# A fitted model's guesses for real and hypothetical materials

[ML-r2SCAN+U] Mn4Y3B4SbO20 (C2/m), T/K = 300: frequency below which phonons contribute 50% of κ_L = 73 1/cm
[ML-DFT (r2SCAN)] Cu4MgMn2La (R-3m): Drude plasma energy (maximum over directions) = 4.2 eV
[ML-r2SCAN with HSE06 band edges] YIr2 on AlN(0001) (remark: this method failed a lab check): Schottky barrier Φ_p = 2.6 eV
[ML-r2SCAN, against HSE06's band edges] Ca4GeN4 (P21/c), H(i) center: energy separation between the deepest defect level and the nearest band edge = 0.46 eV
[ML-r2SCAN+rVV10] film of Fe(100) [Im-3m] on HfO2(001) [P42/nmc]: interface dipole potential step ΔV = -0.7 eV
[ML-DFT (r2SCAN)] La4NbN5 (C2/m): plasmonic figure of merit −ε′/ε″ at 633 nm = 0.0
[ML-DFT (r2SCAN)] ZnCu6Te2Ir2 (P4/mmm): ε_2 at 0.5 eV excluding the intraband (Drude) term = 37
[ML-DFT (r2SCAN)] Ga3PdRu2Sc3 (P-62m): interconnect figure of merit ρλ = 14 ×10⁻¹⁶ Ω m²
[ML-DFT (r2SCAN)] Rb2PdCl8 (C2/m): r2SCAN band gap before spin-orbit correction = 1.3 eV
[ML-hybrid DFT (HSE06)] K2SiF6 (P-3m1): birefringence δ = 0.01
[ML-r2SCAN+rVV10 shifted to the HSE06 gap] TmRbSiS4 (P212121): long-wavelength birefringence = 0.07
[ML-r2SCAN with spin–orbit coupling] YCeCs2Se4 (P-3m1): conduction-band spin splitting = 0 meV
[ML-DFT (r2SCAN)] Al2Ni2La (P4/nmm): C33 = 126 GPa
[ML-DFT (r2SCAN)] Zr4Te5Cu (P4/mmm): average interband contribution to Im(ε) in the 800–2500 nm range = 18
[ML-DFT (r2SCAN)] Pt2B (P21/c): bulk modulus B = 234 GPa
[ML-r2SCAN+rVV10] YGdCeAc2Rb5Se10 (P-3m1): in-plane (ab) electron effective mass = 14 m₀